Approximate values from a learned model for materials that may not exist

[ML-DFT (r2SCAN)] amorphous Hf47La37Ta16 oxide (remark: a learned potential made the glass): zero-frequency dielectric constant = 21.4
[ML-r2SCAN+rVV10 with HSE06 band edges] hexagonal Pd2Si (0001) contact to corundum-type Mg4Nb2O9 (0001) (remark: this method failed a lab check): φ_Bn = 1.88 eV